Surrogate-model predictions

ML-predicted DFT-r2SCAN gives vacancy-mediated lanthanum diffusion on the tantalum sublattice in bcc Ta a migration barrier of 1.26 eV.
ML-estimated DFT-HSE06 predicts that the Hf_Al-Cr_i associate in wurtzite AlN (space group P63mc, no. 186) (remark: shallow levels aren't counted) has a transition level above valence band (0/-1) of 5.14 eV.
ML-DFT-HSE06 predicts that the C_O-V_Si associate in α-quartz SiO2 has a binding energy (positive if they attract) (C_O(-1) + v_Si(-2) → C_O–v_Si(-3)) of 3.58 eV.
ML-predicted DFT-HSE06 predicts that the Re_Si-Se_N associate in β-Si3N4 has a binding energy (positive if they attract) (Re_Si(-1) + Se_N(0) → Re_Si–Se_N(-1)) of 2.12 eV.
ML-predicted DFT-HSE06 predicts that Cd on Sn's site next to a vacancy of Sn in alpha-SnO (space group P4/nmm) has a binding energy (positive if they attract) (between neutral defects) of 0.55 eV.
ML-estimated DFT-HSE06 predicts that interstitial silver (Ag_i) diffusion in tetragonal ZrO2 (doubly positive) has a migration barrier of 1.92 eV.
ML-DFT-r2SCAN predicts that interstitial molybdenum (Mo_i) diffusion in garnet Y3Al5O12 (net charge 0) has a migration barrier of 1.12 eV.
ML-estimated DFT-HSE06 predicts that the Nb_Zn-Cl_i associate in zincite (ZnO) (remark: shallow levels aren't counted) has a transition level above valence band (+3/+2) of 1.37 eV.
surrogate DFT-HSE06 gives the In_Ga-Cr_i associate in hexagonal GaN (remark: shallow levels aren't counted) a transition level below conduction band (+2/+1) of 1.54 eV.
ML-DFT-HSE06 gives the Se_O-W_In associate in cubic In2O3 a binding energy (positive if they attract) (between neutral defects) of 0.16 eV.
ML-DFT-HSE06 predicts that the Al_Sr-K_i associate in tetragonal SrTiO3 (space group I4/mcm, no. 140) (remark: shallow levels aren't counted) has a transition level above valence band (+2/+1) of 3.38 eV.
ML-estimated DFT-HSE06 gives S on C's site next to interstitial H in 3C-SiC (space group F-43m) a binding energy (positive if they attract) (between neutral defects) of 2.41 eV.
ML-estimated DFT-HSE06 gives B on In's site next to interstitial In in zinc-blende InP (space group F-43m) a binding energy (positive if they attract) (B_In(0) + In_i(+1) → B_In–In_i(+1)) of 1.04 eV.
estimated DFT-HSE06 gives the Li_Al-Li_i associate in α-Al2O3 (remark: shallow levels aren't counted) a transition level above valence band (0/-1) of 1.04 eV.
estimated DFT-HSE06 gives the As_Zr-Cu_Zr associate in zircon (ZrSiO4) a binding energy (positive if they attract) (As_Zr(+1) + Cu_Zr(-3) → As_Zr–Cu_Zr(-2)) of 1.23 eV.
ML-estimated DFT-HSE06 predicts that the N_C-Sr_C associate in diamond (C) has a binding energy (positive if they attract) (Fermi level at mid-gap) of 4.71 eV.
ML-estimated DFT-HSE06 predicts that Zn on B's site next to interstitial vanadium (V, which isn't a vacancy) in h-BN (space group P63/mmc) (remark: shallow levels aren't counted) has a transition level above valence band (+2/+1) of 0.12 eV.
ML-DFT-HSE06 predicts that the Lu_Ge-Sb_Si associate in zinc-blende Si0.5Ge0.5 (ordered mixed crystal) has a binding energy (positive if they attract) (Fermi level at the valence band's top) of 0.29 eV.
estimated DFT-HSE06 predicts that interstitial H next to interstitial N in rutile SnO2 (space group P42/mnm) has a binding energy (positive if they attract) (H_i(+1) + N_i(+2) → H_i–N_i(+3)) of -0.51 eV.
ML-predicted DFT-HSE06 predicts that the Zr_Hf-Cr_i associate in monoclinic HfO2 has a binding energy (positive if they attract) (Zr_Hf(0) + Cr_i(+4) → Zr_Hf–Cr_i(+4)) of 0.09 eV.
surrogate DFT-HSE06 predicts that the Cl_i-K_i associate in GaSb-I has a binding energy (positive if they attract) (Cl_i(-1) + K_i(+1) → Cl_i–K_i(0)) of 0.48 eV.
ML-DFT-HSE06 gives the Ag_Ti-Ti_i associate in rutile TiO2 (space group P42/mnm, no. 136) (remark: shallow levels aren't counted) a transition level above valence band (+1/0) of 2.91 eV.
surrogate DFT-HSE06 gives Cl on O's site next to interstitial vanadium (V, which isn't a vacancy) in Cu2O (space group Pn-3m) a binding energy (positive if they attract) (Fermi level at mid-gap) of 0.66 eV.
ML-estimated DFT-HSE06 gives the V_Ge-C_i associate in rutile GeO2 (space group P42/mnm, no. 136) (remark: shallow levels aren't counted) a transition level above valence band (0/-1) of 1.72 eV.
ML-estimated DFT-r2SCAN predicts that interstitial hydrogen (H_i) diffusion in bulk 2H-MoS2 (singly negative) has a migration barrier of 1.06 eV.
estimated DFT-HSE06 predicts that the Na_Hf-V_Zr associate in ordered Hf0.5Zr0.5O2 (space group Pc, no. 7) (ordered mixed crystal) has a binding energy (positive if they attract) (Na_Hf(-3) + v_Zr(-1) → Na_Hf–v_Zr(-4)) of 0.38 eV.
ML-DFT-HSE06 gives Sb on Ga's site next to Sn on Ga's site in zinc-blende GaAs (space group F-43m) a binding energy (positive if they attract) (Fermi level at the valence band's top) of -0.59 eV.
ML-predicted DFT-HSE06 gives the Na_Ga-F_i associate in InGaZnO4 (space group P2/m, no. 10) (ordered mixed crystal) a binding energy (positive if they attract) (Fermi level at mid-gap) of 0.34 eV.
ML-estimated DFT-HSE06 gives P on As's site next to a vacancy of Al in zinc-blende AlAs (space group F-43m) (remark: shallow levels aren't counted) a transition level above valence band (-1/-2) of 1.12 eV.
ML-predicted DFT-HSE06 gives the C_Mg-Cu_Mg associate in MgO (space group Fm-3m, no. 225) a binding energy (positive if they attract) (C_Mg(+2) + Cu_Mg(0) → C_Mg–Cu_Mg(+2)) of 0.87 eV.
ML-predicted DFT-r2SCAN predicts that Fe migration by the vacancy mechanism in BeO (space group P63mc) (wurtzite, on Be's site, paired with a vacancy of Be, charge -1) has a migration barrier of 2.33 eV.
ML-estimated DFT-HSE06 gives the Pd_Si-Fe_i associate in diamond cubic Si a binding energy (positive if they attract) (between neutral defects) of 0.98 eV.